crystal & symmetry & system & theory & remark & result \\
\hline
MgI$_3$Co$_4$ & Amm2 & - & ML-r2SCAN+rVV10 & - & Drude plasma energy (maximum over directions) 2.06 eV \\
ThP(100) on a Bi$_2$OS$_2$(001) substrate & - & - & ML-r2SCAN+rVV10 with HSE06 band edges & this method failed a lab check & p-type SBH 1.42 eV \\
C$_5$H$_{11}$MnNO$_6$ & Cc & - & ML-r2SCAN+U+rVV10 & - & mean-field ordering temperature 7.8 K \\
VNaSc$_2$O$_6$ & Fmm2 & at 300 K & ML-r2SCAN+U & - & heat-capacity-weighted mean anharmonic linewidth relative to frequency (%) 3.87 \\
CdLiBr$_3$ & R3c & - & ML-r2SCAN+rVV10 shifted to the HSE06 gap & - & estimated E$_{onset}$ − E$_g$ 0.126 eV \\
MgCd$_2$P$_2$ & Cmc2$_1$ & - & ML-r²SCAN & - & largest effective transverse piezoelectric coefficient of a clamped film 0.66 C m⁻² \\
Zn$_2$Ni$_2$Ca & P4/nmm & - & ML-r²SCAN & - & −ε$_1$/ε$_2$ at 633 nm 0.65 \\
ZnCd$_7$NHTe$_8$ & P1 & - & ML-r2SCAN+rVV10 & - & crystal binding energy relative to isolated atoms 2.43 eV per atom \\